These calculated values have been blurred a little, so none is exact

According to approximate HSE06, a complex of a sulfur substitutional on carbon and a carbon vacancy in 4H-SiC (P6_3mc) has a (3+/2+) defect level above the top of the valence band of 0.79 eV.
According to approximate HSE06, Sn on Hf's site next to interstitial O in monoclinic HfO2 (P21/c) has a binding energy for Fermi level at the host's own trapped hole's level (energy released on pairing) of 0.07 eV.
At the approximate HSE06 level, Hf on Al's site next to a vacancy of N in wurtzite AlN (P63mc) shows a binding energy for Hf_Al^{×} + V_N′′ → (Hf_Al–V_N)′′ (energy released on pairing) of 2.87 eV.
According to approximate HSE06, Zn on In's site next to Zr on In's site in bixbyite In2O3 (Ia-3) (remark: the host may rearrange around Zn_In(+1)) has a binding energy for Zn_In^{•} + Zr_In^{•} → (Zn_In–Zr_In)^{••} (energy released on pairing) of -0.33 eV.
At the approximate r2SCAN level, hafnium diffusing interstitially in bulk 2H-MoS2 (P6_3/mmc) (net charge 0) (remark: In r2SCAN a form with the displaced host atom further from the guest, or the host further rearranged, lies up to 0.3 eV below the lowest compact form; If the spin changes on the way, to 2 unpaired electrons, the barrier in r2SCAN could be as low as 1.14 eV) shows a migration barrier within the (0 0 1) plane of 1.39 eV.
According to approximate HSE06, F on O's site next to In on Sn's site in rutile SnO2 (P42/mnm) has a binding energy for neutral pair from neutral constituents (energy released on pairing) of 3.11 eV.
According to approximate r2SCAN, diffusion of the Be_In-V_In complex in zinc-blende InP (F-43m) (net charge -4) (remark: The guest and the vacancy have formal charges of one sign, so they may repel, and be kept together only by the definition) has an E_mig for 3D diffusion of 2.28 eV.
According to approximate HSE06, a complex of a gold substitutional and a sulfur substitutional in diamond cubic Si (Fd-3m) has a binding energy for Au_Si′ + S_Si^{×} → (Au_Si–S_Si)′ (energy released on pairing) of 1.81 eV.